Machine-learning estimates for known or invented materials (not first-principles results)

When Ga0.13Ge0.19Si0.17S0.51 glass is calculated with ML-r2SCAN+D3 (remark: a learned potential made the glass), the E_form is -0.39 eV/atom.

When Al0.61Ga0.24Ge0.1Ta0.05O1.6 glass is calculated with ML-r2SCAN+rVV10 (remark: a learned potential made the glass), the mass density is 4.21 g/cm^3.